YSb/InAlP₂(001) stack; ML-r2SCAN; interface energy 0.02 J/m²
TaGe₂/Ga₂AsSb(110) stack; ML-r2SCAN; interface energy 1.07 J/m²
LaPd₅/β-Ga₂O₃(100) stack; ML-r2SCAN; interface energy -0.43 J/m²
MgPd/CdS(0001) stack; ML-r2SCAN; interface energy 0.02 J/m²